Q: What does ML-r2SCAN meta-GGA give for rhombohedral AgGeO2 (R-3m, #166)?
A: The vibrational free energy (50 K) is 57.1 meV/atom.

Q: What does ML-r2SCAN meta-GGA give for trigonal MgSbPO6 (P-31c, #163)?
A: The vibrational free energy (50 K) is 88.0 meV/atom.

Q: What does ML-r2SCAN meta-GGA give for BaLa2ZnO5 (I4/mcm)?
A: The vibrational free energy (50 K) is 45.2 meV/atom.

Task: estimate the ML-r2SCAN meta-GGA result for tetragonal Ca2CuAlO4 (P4/mmm, #123).
Answer: vibrational free energy (50 K) 64.1 meV/atom

Q: What does ML-r2SCAN meta-GGA give for tetragonal HgFe2Se4 (I-4, #82)?
A: The vibrational free energy (50 K) is 25.7 meV/atom.

Task: estimate the ML-r2SCAN meta-GGA result for tetragonal Ta4NiP (P4/mcc, #124).
Answer: vibrational free energy (50 K) 33.5 meV/atom

Q: What does ML-r²SCAN+rVV10 give for triclinic Mg6Al6SiTe17 (P1, #1)?
A: The vibrational free energy (50 K) is 29.1 meV/atom.

Task: estimate the ML-r²SCAN+U result for rhombohedral MnRuF6 (R-3, #148).
Answer: vibrational free energy (50 K) 52.5 meV/atom

Q: What does ML-r2SCAN meta-GGA give for cubic Sr2MgTeO6 (Fm-3m, #225)?
A: The vibrational free energy (50 K) is 63.3 meV/atom.

Task: estimate the ML-r2SCAN meta-GGA result for monoclinic Sr3Mg3As3PbF5 (P21, #4).
Answer: vibrational free energy (50 K) 34.6 meV/atom

Q: What does ML-r2SCAN meta-GGA give for monoclinic Li3ScSO2 (C2/m, #12)?
A: The vibrational free energy (50 K) is 64.9 meV/atom.

Task: estimate the ML-r²SCAN+rVV10 result for triclinic GaPSeS3 (P1, #1).
Answer: vibrational free energy (50 K) 45.8 meV/atom